Output of a DFT surrogate for real and hypothetical materials.

Calculations on Sc2NiSi3 (space group Fmmm, #69) with ML-r2SCAN yield a −ε_1/ε_2 at 633 nm of 0.00.
Calculations on Ba3TiAu3 (space group Imm2, #44) with ML-r2SCAN yield a −ε_1/ε_2 at 633 nm of 0.38.
With ML-r2SCAN, we obtain for Zr2Ru9Pt (space group P4/mmm, #123) a −ε_1/ε_2 at 633 nm of 0.49.
With ML-r2SCAN, we obtain for FeRe3Ir2PdRu (space group R-3, #148) a −ε_1/ε_2 at 633 nm of 0.18.
Calculations on MgYAu3 (space group Cmcm, #63) with ML-r2SCAN yield a −ε_1/ε_2 at 633 nm of 0.86.
With ML-r2SCAN, we obtain for Zn2AuGa (space group P4/mmm, #123) a −ε_1/ε_2 at 633 nm of 1.65.
Calculations on CaMnCoGe2 (space group I-4m2, #119) with ML-r2SCAN yield a −ε_1/ε_2 at 633 nm of 0.00.
Calculations on IrRhCuGe (space group F-43m) with ML-r2SCAN yield a −ε_1/ε_2 at 633 nm of 0.04.
With ML-r2SCAN, we obtain for SrRu4In (space group F-43m) a −ε_1/ε_2 at 633 nm of 0.56.
Calculations on TiCo2Cu16Au3 (space group Pmmn, #59) with ML-r2SCAN yield a −ε_1/ε_2 at 633 nm of 0.58.
With ML-r2SCAN, we obtain for ErPdGa (space group Pnma, #62) a −ε_1/ε_2 at 633 nm of 0.48.
With ML-r2SCAN, we obtain for Mg2Ag3Pd4Al (space group P-4m2, #115) a −ε_1/ε_2 at 633 nm of 1.12.
With ML-r2SCAN, we obtain for Hf6Mo (space group R-3m) a −ε_1/ε_2 at 633 nm of 0.07.
Calculations on YMg4Zr4 (space group I4/mmm, #139) with ML-r2SCAN yield a −ε_1/ε_2 at 633 nm of 0.21.
Calculations on MgIr6P4 (space group P-6, #174) with ML-r2SCAN yield a −ε_1/ε_2 at 633 nm of 0.01.
Calculations on CaAg12 (space group I4/mmm) with ML-r2SCAN yield a −ε_1/ε_2 at 633 nm of 4.13.